Values estimated by a neural network (not first-principles results)

According to ML-r2SCAN with hybrid band edges, InAlAs2 with a Si0.6Ho0.4O1.8 overlayer (remark: a learned potential made the glass; this method failed a lab check; 4f levels left out) has a conduction-band edge of Si0.6Ho0.4O1.8 above that of InAlAs2 of 2.57 eV.
According to ML-r2SCAN+rVV10, amorphous silicon-antimony-tellurium-selenium (12 at.% Si, 27 at.% Sb, 36 at.% Te and 25 at.% Se) (remark: a learned potential made the glass) has a ΔE_form of -0.11 eV atom⁻¹.
According to ML-r2SCAN meta-GGA, trigonal ZnSc6La8 in P-31m, trigonal has a plasma frequency of 2.13 eV.
At the ML-HSE06+D3 level, orthorhombic YSbO3 in Pnma, orthorhombic shows a formation energy per atom of -2.51 eV atom⁻¹.
According to ML-r2SCAN meta-GGA, cubic WSc3N4 in Pm-3m, cubic has a plasma frequency of 5.33 eV.
At the ML-r2SCAN+rVV10 level, orthorhombic Cu2Ca2Rb3KBr10 in Cmc2_1, orthorhombic shows an estimated band gap of 2.56 eV.
According to ML-HSE06 hybrid DFT, KNdSe4 in C2 (remark: 4f levels left out) has an estimated band gap of 1.46 eV.
According to an ML model of a dielectric-dependent hybrid + SOC, a β-(In0.25Ga0.75)2O3/β-Al0.75In0.25GaO3 heterostructure (substrate: β-Al0.5In0.25Ga1.25O3(−201)) (remark: this method failed a lab check) has a valence-band edge of β-In0.5Ga1.5O3 above that of β-Al0.75In0.25GaO3 of 0.26 eV.